Values estimated by a neural network for known or invented materials (not simulated directly).

With ML-r2SCAN with HSE06 band edges, we obtain for the PtCoO2/diamond(100) interface (remark: this method failed a lab check) a Schottky barrier height for holes of 1.3 eV.
Calculations on the Au3Cu/Si(111) interface, with interfacial Ca with ML-r2SCAN with HSE06 band edges (remark: this method failed a lab check) yield a Schottky barrier height for holes of 0.5 eV.
Calculations on the AuPb2/AlSb(001) interface with ML-r2SCAN with HSE06 band edges (remark: this method failed a lab check) yield a Schottky barrier height for holes of 0.5 eV.
With ML-r2SCAN with HSE06 band edges, we obtain for PtBi on Si(111), with segregated Pt (remark: this method failed a lab check) a Schottky barrier height for holes of 0.4 eV.
Calculations on the NbCrN/Si(111) interface, with interfacial Pt with ML-r2SCAN with HSE06 band edges (remark: this method failed a lab check) yield a Schottky barrier height for holes of 0.5 eV.
Calculations on Ni2Ga3 on α-Ga2O3(0001) with ML-r2SCAN with HSE06 band edges (remark: this method failed a lab check) yield a Schottky barrier height for holes of 3.5 eV.
Calculations on Nb2AlC on H-terminated diamond(110) with ML-r2SCAN with HSE06 band edges (remark: this method failed a lab check) yield a Schottky barrier height for holes of 0.3 eV.
Calculations on the PtSn4/CdS(0001) interface with ML-r2SCAN with HSE06 band edges (remark: this method failed a lab check) yield a Schottky barrier height for holes of 1.9 eV.
With ML-r2SCAN with HSE06 band edges, we obtain for the PtPb4/GaSb(100) interface (remark: this method failed a lab check) a Schottky barrier height for holes of 0.1 eV.
With ML-r2SCAN with HSE06 band edges, we obtain for the Nb3Sn/AlN(0001) interface (remark: this method failed a lab check) a Schottky barrier height for holes of 3.2 eV.
With ML-r2SCAN with HSE06 band edges, we obtain for FePt3 on 3C-SiC(001) (remark: this method failed a lab check) a Schottky barrier height for holes of 1.5 eV.
Calculations on the HfPd3/Si(110) interface with ML-r2SCAN with HSE06 band edges (remark: this method failed a lab check) yield a Schottky barrier height for holes of 0.6 eV.
With ML-r2SCAN with HSE06 band edges, we obtain for the TaNi2Ga/In2AsP(110) interface (remark: this method failed a lab check) a Schottky barrier height for holes of 0.9 eV.
Calculations on the Ni2Si/AlGaN2(000-1) interface with ML-r2SCAN with HSE06 band edges (remark: this method failed a lab check) yield a Schottky barrier height for holes of 2.5 eV.
With ML-r2SCAN with HSE06 band edges, we obtain for Re2P on ZnO(10-10) (remark: this method failed a lab check) a Schottky barrier height for holes of 2.5 eV.
Calculations on the NiGe/CdSe(10-10) interface with ML-r2SCAN with HSE06 band edges (remark: this method failed a lab check) yield a Schottky barrier height for holes of 1.4 eV.
With ML-r2SCAN with HSE06 band edges, we obtain for the Ni2B/3C-SiC(110) interface (remark: this method failed a lab check) a Schottky barrier height for holes of 1.6 eV.
With ML-r2SCAN with HSE06 band edges, we obtain for the TiGa3/3C-SiC(100) interface (remark: this method failed a lab check) a Schottky barrier height for holes of 1.8 eV.
With ML-r2SCAN with HSE06 band edges, we obtain for the Zr6FeAl2/GaAs(100) interface (remark: this method failed a lab check) a Schottky barrier height for holes of 0.8 eV.
With ML-r2SCAN with HSE06 band edges, we obtain for the MoAl5/AlGaAs2(110) interface (remark: this method failed a lab check) a Schottky barrier height for holes of 0.9 eV.
Calculations on YZn on SiGe(110) with ML-r2SCAN with HSE06 band edges (remark: this method failed a lab check) yield a Schottky barrier height for holes of 0.5 eV.
Calculations on the TiCu/O-terminated diamond(100) interface with ML-r2SCAN with HSE06 band edges (remark: this method failed a lab check) yield a Schottky barrier height for holes of 2.2 eV.
With ML-r2SCAN with HSE06 band edges, we obtain for the ErAu/Ga2AsP(001) interface (remark: this method failed a lab check; 4f levels left out) a Schottky barrier height for holes of 1.1 eV.
With ML-r2SCAN with HSE06 band edges, we obtain for the AuSn/InGaAs2(001) interface (remark: this method failed a lab check) a Schottky barrier height for holes of 0.5 eV.
Calculations on the Mg5Ga2/H-terminated diamond(110) interface with ML-r2SCAN with HSE06 band edges (remark: this method failed a lab check) yield a Schottky barrier height for holes of 0.6 eV.
With ML-r2SCAN with HSE06 band edges, we obtain for RhO2 on 4H-SiC(0001) (remark: this method failed a lab check) a Schottky barrier height for holes of 1.4 eV.
With ML-r2SCAN with HSE06 band edges, we obtain for AuGa2 on CdS(10-10) (remark: this method failed a lab check) a Schottky barrier height for holes of 1.9 eV.
Calculations on the ZrRh3/Ga2AsP(001) interface with ML-r2SCAN with HSE06 band edges (remark: this method failed a lab check) yield a Schottky barrier height for holes of 0.8 eV.
With ML-r2SCAN with HSE06 band edges, we obtain for the Nb3Ga/Si(100) interface, with interfacial As (remark: this method failed a lab check) a Schottky barrier height for holes of 0.8 eV.
With ML-r2SCAN with HSE06 band edges, we obtain for the WIr3/N-terminated diamond(110) interface (remark: this method failed a lab check) a Schottky barrier height for holes of 2.7 eV.
With ML-r2SCAN with HSE06 band edges, we obtain for the Ti/SiGe(110) interface (remark: this method failed a lab check) a Schottky barrier height for holes of 0.5 eV.
Calculations on Cu3Se2 on F-terminated diamond(111) with ML-r2SCAN with HSE06 band edges (remark: this method failed a lab check) yield a Schottky barrier height for holes of 4.3 eV.